Estimates, from a fitted model

# ML-estimated elastic stiffness c_44 [GPa]
CuI3 | 8.8
Pt0.4Rh0.6 | 147
Mg0.51Fe0.49O | 85
Sn(PF6)2 | 6.2
Yb3Si4 | 51
La4Ti3S12 | 37.6
TaMoO (Im-3m) | 116
Ga4O7S3Si2 | 38.9